These calculated values have been blurred a little, so none is exact

formula, space group, case, theory, result
4H-silicon carbide, -, Ge_Si–Sc_Si center, approximate hybrid DFT (HSE06), transition level above valence band (0/-1) 0.97 eV
hexagonal gallium(III) nitride, -, Li_Ga–V_N center, approximate hybrid DFT (HSE06), transition level above valence band (+1/-1) 1.72 eV
baddeleyite-type hafnium dioxide, -, Ba_Hf–Cuᵢ center, approximate hybrid DFT (HSE06), transition level above valence band (+2/+1) 1 eV
wurtzite aluminum nitride, "P6₃mc, hexagonal", Ga_Al–Zn_Al center, approximate hybrid DFT (HSE06), transition level above valence band (+1/0) 0.11 eV
α-quartz silicon dioxide, "P3₂21, trigonal", P_Si–V_O center, approximate hybrid DFT (HSE06), transition level above valence band (+1/0) 5.3 eV